Estimates from a network trained on simulations for materials that may not exist:

Task: estimate the ML-r2SCAN+rVV10 result for NaBr(100) (Fm3̄m)/Li₃PO₄(101) (Pnma) (remark: this method failed a lab check).
Answer: work of separation 0.41 J/m²

Q: What does ML-r2SCAN+rVV10 give for Na₉AgPb₂I₁₄ (C2/m)?
A: The electron effective mass is 0.66 electron masses.

Q: What does an ML model of the study of adsorption in HSE06 (starting from r2SCAN's structures) give for the LaScAu₄(111) surface (F4̄3m)?
A: The adsorption energy of H by HSE06 is -0.46 eV.

Task: estimate the ML-r2SCAN+rVV10 result for (Nb₀.₈₉P₀.₁₁)₂O₅ glass (remark: a learned potential made the glass).
Answer: density 3.92 g/cm³

Task: estimate the ML-DFT-r2SCAN result for the HfTaCN(101̄0) surface (P6₃mc).
Answer: work function 3.43 eV

Q: What does an ML model of the study of a defect (r2SCAN+rVV10, against HSE06's band edges, with one trapped carrier's self-interaction removed) give for tellurium-site fluorine in MgCd₃Te₄ (Amm2) (remark: further charges may be stable)?
A: The defect's formation energy in mid-gap, under the growth that favours it is 1.83 eV.

Q: What does ML-DFT-r2SCAN give for the CdYNi₄(311) surface (F4̄3m)?
A: The surface energy is 1.80 J/m².

Q: What does an ML model of the study of adsorption in HSE06+D4 (starting from r2SCAN+rVV10's structures) give for the RbHf₃N₅(110) surface (Cmcm)?
A: The adsorption energy of S by HSE06+D4 is -1.49 eV.